Estimates for ideal, clean interfaces

[ML-r2SCAN+rVV10] LiPb(11-20) [R-3m]/TiSi(001) [Pnma] junction: work of separation = 1.34 J/m²